None of the values below was calculated or measured; each is a machine-learned estimate of what the named method would yield. Some random noise has been added.

What does surrogate r2SCAN+rVV10 give for the relaxed work of adhesion of the Al(001)/ζ-Fe2N-type Mo2C(110) boundary decorated with an amount of Mg equivalent to 1 ML (remark: this method has passed no lab check, and failed one on pairs that react)? 1.9 J/m2.
For the binding energy (separated minus paired, all defects neutral) for W occupying one B site next to the Cr_B substitutional defect in BN (P63/mmc), the surrogate HSE06 value is 1.78 eV.
Q: What is the surrogate r2SCAN relaxed separation work (lower of the values for leaving the impurity on the film or on the substrate) for the Au(001)/Al-ended Nb2AlC(0001) (211 MAX structure) stack with Ti at a coverage of 0.58 ML between the layers (remark: not checked against measurements)? A: 2.4 J/m2.
The surrogate r2SCAN best-site segregation energy for an interface between RhGe and SiGe(110) containing P on a host lattice site (remark: an idealized interface) is -1.0 eV.
We report the surrogate r2SCAN interfacial segregation energy for substitutional C on the Si site at an interface site in the Ta2C (relaxed from COD 8101059)/Si(001) stack (remark: an idealized interface) as -0.5 eV.
The surrogate HSE06 value of the binding energy (cost of moving the two defects far apart, all species neutral) for the P_Se substitutional defect in the first coordination shell of the Be_Zn substitutional defect in zinc-blende ZnSe is 1.0 eV.
We consider B at an interstitial site adjacent to La at a site normally held by Zn in ZnTe (F-43m), for which the surrogate HSE06 pairing energy (isolated neutral defects minus neutral pair, positive if bound) is about 1.95 eV.
For Nb at an interstitial site directly beside an extra Li atom between lattice sites in α-Al2O3 (remark: all defects neutral), surrogate HSE06 gives the pairwise binding energy as 0.5 eV.
Property: segregation energy (best interface site versus semiconductor bulk, negative values favour pile-up); system: an extra Au atom between lattice sites at the boundary between Si(111) and a film of IrGe (remark: an idealized interface); surrogate r2SCAN value: -2.5 eV.
The surrogate HSE06 result for the neutral-pair binding energy (positive when the pair is more stable than its separate neutral parts) of the 1NN complex of Mg occupying one Ge site with the Pt interstitial in germanium is about 1.78 eV.
The surrogate r2SCAN prediction for the relaxed separation energy per unit area of wurtzite-type ZnO(10-10) covered first with a sheet density of 2.6e14 O atoms per cm² and then with In(101) (remark: not checked against measurements) is 0.9 J/m².
Within surrogate HSE06, the defect binding energy (pair and separate parts all uncharged, positive means bound) for Si (Fd-3m) containing the Ru_Si substitutional defect and W on a host lattice site as nearest neighbours comes to about 1.1 eV.
With surrogate r2SCAN, the dopant segregation energy for the Na_i defect at the SiGe(110) face beneath a layer of Sn (remark: an idealized interface) is -1.1 eV.
[surrogate HSE06] The association energy (energy released on pairing, with all species neutral) for a complex of Sb substituting for P and Br substituting for P at nearest-neighbour separation in GaP is 0.3 eV.
In the case of Ta at an interstitial site at the CrGe/Si(111) interface (remark: an idealized interface), the segregation energy (energy change on moving the dopant from inside the semiconductor to its most stable interface site) from surrogate r2SCAN is -2.1 eV.
The surrogate r2SCAN data give the dopant segregation energy (positive if the dopant prefers the semiconductor interior to every interface site) for the Cr interstitial at the boundary between Si(110) and a film of Cd (remark: an idealized interface) as -0.86 eV.
Using surrogate r2SCAN, we find that the relaxed work of adhesion for the Cu(001)-on-rutile-type SnO2(110) interface carrying a sheet density of 5.8e14 F atoms per cm² (remark: not checked against measurements) is 1.4 J/m².
Based on surrogate r2SCAN, the solute segregation energy (energy with the dopant at its preferred interface site less that with it in the semiconductor) for interstitial Au at the interface of Ge(001) with an overlayer of Os (remark: an idealized interface) is estimated at -2.3 eV.
